# Neural-network predictions (not calculations)

Compound; Space group; Functional; Predicted energy band gap [eV]
La6Sc2Al12Ge5; P-4m2; ML-r²SCAN; 0.0